Machine-learning estimates, not calculations

LaOF(100) covered by Cs2SnCl6(110) by ML-predicted r2SCAN+rVV10 -> work of separation W_sep 0.26 J m⁻²
CuAu(101)/NaCl(110) (rock salt type) by ML-predicted r2SCAN+rVV10 (remark: this method failed a lab check: a work of adhesion's change between two substrates) -> work of separation W_sep 0.48 J m⁻²
PbS(110) covered by NaAlF4(010) by ML-predicted r2SCAN+rVV10 -> work of separation W_sep 0.32 J m⁻²
ZnGeN2(100) covered by TaNi3(001) by ML-predicted r2SCAN+rVV10 (remark: this method failed a lab check: work of separation) -> work of separation W_sep 2.98 J m⁻²
Sc(0001)/YAlO3(010) (orthorhombic perovskite type) by ML-predicted r2SCAN+rVV10 (remark: this method failed a lab check: a work of adhesion's change between two substrates) -> work of separation W_sep 3.56 J m⁻²
Pm-3m LaPd3(111) on Pm-3m NdZn(111) by ML-predicted r2SCAN+rVV10 -> work of separation W_sep 2.51 J m⁻²
FePt(101) covered by TiAl3(001) by ML-predicted r2SCAN+rVV10 -> work of separation W_sep 4.12 J m⁻²
CuAu(101) covered by TaTe2(20-1) by ML-predicted r2SCAN+rVV10 -> work of separation W_sep 1 J m⁻²
TiSb2(101) covered by Co2MnSi(111) by ML-predicted r2SCAN+rVV10 -> work of separation W_sep 3.13 J m⁻²
hexagonal MoS2(0001) covered by Pt(111) by ML-predicted r2SCAN+rVV10 (remark: this method failed a lab check: work of separation) -> work of separation W_sep 1.16 J m⁻²
BaSnF6(10-10) covered by HfSiS(001) by ML-predicted r2SCAN+rVV10 (remark: this method failed a lab check: work of separation) -> work of separation W_sep 0.77 J m⁻²
NiSi(001) covered by NiTe2(0001) by ML-predicted r2SCAN+rVV10 -> work of separation W_sep 1.24 J m⁻²